These calculated values have been blurred a little, so none is exact.

Modelling W migration by the vacancy mechanism in HfO2 (P21/c, monoclinic, on Hf's site, paired with a vacancy of Hf, charge -2) (remark: The r2SCAN search in the smaller supercell gave a path whose top lies 0.2 eV above this path's highest saddle in that same cell) with approximate r²SCAN, one finds that the migration energy barrier along the [0 0 1] direction is about 3.0 eV.
The migration energy for two-dimensional diffusion in the (0 0 1) plane obtained with approximate HSE for Zr migration by the interstitial mechanism in MoS2 (P63/mmc, bulk 2H, charge 0) (remark: In r2SCAN a form with the displaced host atom further from the guest, or the host further rearranged, lies up to 0.3 eV below the lowest compact form) is 1.2 eV.
For F migration by the interstitial mechanism in Ga2O3 (C2/m, β-phase, charge -1), the migration energy barrier along the [0 1 0] direction expected from approximate r²SCAN is about 0.63 eV.
With exchange and correlation described by approximate r²SCAN, the migration energy for two-dimensional diffusion in the (0 0 1) plane for vacancy-mediated palladium diffusion on the tantalum sublattice in tantalum(III) nitride (No. 187, WC-type) is about 2.55 eV.
Within approximate HSE, the migration energy for two-dimensional diffusion in the (1 1 0) plane for vacancy-mediated yttrium diffusion on the germanium sublattice in germanium(IV) oxide (No. 136, rutile, q = -5) (remark: The guest and the vacancy have formal charges of one sign, so they may repel, and be kept together only by the definition) comes to about 2.52 eV.
System: vanadium migration by the interstitial mechanism in ZnO (P63mc, wurtzite, charge +3, unpaired electrons: 2) (remark: In r2SCAN a form with the displaced host atom further from the guest, or the host further rearranged, lies up to 0.3 eV below the lowest compact form); functional: approximate HSE; migration barrier for 3D percolation: 1.19 eV.
Estimated migration energy barrier along the [0 1 0] direction for C_i diffusion in yttrium sesquioxide (No. 206, bixbyite, q = -2) (approximate r²SCAN): 2.0 eV.
The approximate r²SCAN migration energy barrier along the [1 0 1] direction for vacancy-mediated indium diffusion on the titanium sublattice in titanium disilicide (No. 70, C54) is about 4.15 eV.
The migration energy for two-dimensional diffusion in the (1 1 1) plane obtained with approximate HSE for C_i diffusion in calcium difluoride (No. 225, fluorite-type, q = -2, unpaired electrons: 2) (remark: In r2SCAN a form with the displaced host atom further from the guest, or the host further rearranged, lies up to 0.3 eV below the lowest compact form) is about 0.67 eV.
Method: approximate HSE; property: migration energy barrier along the [0 1 0] direction; structure: B_i diffusion in yttrium(III) fluoride (No. 62, orthorhombic, q = +3); value: about 1.7 eV.
